Approximate values from a learned model for known or invented materials (not calculations).

* film of hexagonal LiO (0001) on tetragonal CaMoO4 (101): ML-r²SCAN+rVV10 (remark: this method failed a lab check) ideal work of separation 1.1 J/m²
* orthorhombic Se2TaTe2TlZr in Pmm2, #25, neutral selenium-site vacancy, Se-rich: ML-r²SCAN+rVV10 formation energy 3.6 eV
* C12H8Cl2O9Pb2S2 in P-1, (11-1) surface, from the bulk band edges: ML-hybrid DFT (HSE06) ionization energy 7.0 eV
* tetragonal Co3Ga3Ge5LaY2Zn in P-4m2, #115: ML-DFT (r2SCAN) formation energy from the elements -0.5 eV/atom
* V–a-HfSiO4 interface, with 7 O/nm² at the interface: ML-DFT (r2SCAN) (remark: a learned potential made the glass) unrelaxed Wad 1.5 J/m²
* orthorhombic Co10Sb6Sr in Pnma, #62, (101) facet: ML-RPBE DFT (RPBE) adsorption energy for H* -0.7 eV
* Fe7Sc(PO4)8 in P1: ML-r²SCAN+U hole mass 16 mₑ
* hexagonal Bi2NiY6 in P-62m, #189: ML-DFT (r2SCAN) bulk modulus B 59 GPa
* interface of CdS with InxGa1−xAs (x = 0.75) on a (110) In0.25Ga0.75As substrate: ML-HSE06 + spin-orbit coupling (remark: this method failed a lab check) CBM of the second layer relative to the first layer 0.0 eV
* TeNi2Al3 in P4/mmm: ML-DFT (r2SCAN) modulus of elasticity in shear 30 GPa
* monoclinic Bi2Cd4Rb3 in C2/m, #12, (31-3) facet: ML-r²SCAN+rVV10 work function Φ 3.1 eV
* bilayer TaFeTe3: ML-r²SCAN+rVV10 (remark: this method failed a lab check) W_sep 0.33 J/m²
* CsP3O4F8 in Pnma: ML-HSE06+D3 formation energy from the elements -2.6 eV/atom
* RhBr3 in C2/m: ML-r²SCAN+rVV10 average electron effective mass 1.7 mₑ
* rhombohedral Al2InIr3 in R-3m, #166: ML-DFT (r2SCAN) formation energy from the elements -0.5 eV/atom
* trigonal AsB4NP2 in P31m, #157: ML-hybrid DFT (HSE06) predicted band gap 1.5 eV
* Cu(111) on Si-ended RuSi(111) (caesium chloride structure): ML-r²SCAN+rVV10 (remark: this method failed a lab check) ideal work of separation 3.0 J/m²
* orthorhombic Fe3Ge3Ti2V in Pnma, #62: ML-DFT (r2SCAN) modulus of elasticity in shear 71 GPa
* triclinic Ga10Ge5Sn3Sr3 in P1, #1: ML-DFT (r2SCAN) modulus of elasticity in shear 31 GPa
* Ba2FeGe2S7 in P-421m, (100) surface, from the bulk band edges: ML-r²SCAN+U ionization energy 5.5 eV
* tetragonal Cu2F9K3Mg in P4/mmm, #123: ML-r²SCAN+U formation energy from the elements -2.8 eV/atom
* orthorhombic Au4Ge4Y3 in Immm, #71: ML-DFT (r2SCAN) modulus of elasticity in shear 50 GPa
* rhombohedral GaLaSbTe in R3m, #160: ML-r²SCAN+rVV10 formation energy from the elements -0.9 eV/atom
* interface of GaSb with In0.5625Ga0.4375As0.875P0.125 on a (001) InP substrate: ML-HSE06 + spin-orbit coupling (remark: this method failed a lab check) VBM of the first layer relative to the second layer 0.9 eV